Estimates for ideal, clean interfaces

| crystal | theory | remark | work of separation [J/m²] |
|---|---|---|---|
| P-62m Pd2Ge(11-21) on Im-3 CoSb3(110) | surrogate r2SCAN+rVV10 | this method failed a lab check: work of separation | 2.07 |
| P6₃/mmc Ti₂GaN (0001)/R-3m KErTe₂ (10-14) interface | surrogate r2SCAN+rVV10 | this method failed a lab check: work of separation | 1.64 |
| Cmc2₁ Bi₂GeO₅ (100)/I-4 ZnGa₂Se₄ (100) interface | surrogate r2SCAN+rVV10 | - | 0.42 |
| Pm-3m NbRh₃ (100)/I-4 Zr₃Te (110) interface | surrogate r2SCAN+rVV10 | - | 5.21 |
| P-62m TaN (10-11)/P-6m2 NbN (10-11) interface | surrogate r2SCAN+rVV10 | - | 3.49 |
| Pm-3m MgAu(100) on Pnma PtSi(101) | surrogate r2SCAN+rVV10 | - | 2.74 |
| Cmcm Pd₃S (111)/I4/mmm Ba₃In₂O₆ (001) interface | surrogate r2SCAN+rVV10 | this method failed a lab check: work of separation | 1.24 |
| Pnma CaTiO₃ (100)/F-43m GaSb (110) interface | surrogate r2SCAN+rVV10 | - | 0.42 |
| film of Pb (111) on zinc blende-type BN (110) | surrogate r2SCAN+rVV10 | this method failed its lab check | 0.61 |
| Fd-3m Si (110)/P-43m Cu₃NbSe₄ (110) interface | surrogate r2SCAN+rVV10 | - | 1.08 |
| P6/mmm YGa₂ (10-11)/Cmcm ScGe (010) interface | surrogate r2SCAN+rVV10 | - | 1.86 |
| I4/mcm W₅Si₃ (110)/Pm-3m CsAu (110) interface | surrogate r2SCAN+rVV10 | this method failed a lab check: work of separation | 1.44 |
| Fm-3m CoSi₂ (111)/Imma Ca₃GeO (011) interface | surrogate r2SCAN+rVV10 | this method failed a lab check: work of separation | 2.52 |
| Fm-3m TiN (100)/P6₃/mmc NiAs (10-10) interface | surrogate r2SCAN+rVV10 | - | 1.29 |
| Fm-3m ScSe(100) on Fm-3m LaSe(100) | surrogate r2SCAN+rVV10 | - | 0.6 |
| P6₃/mmc K₃Bi (0001)/R-3m RbTmO₂ (0001) interface | surrogate r2SCAN+rVV10 | - | 0.6 |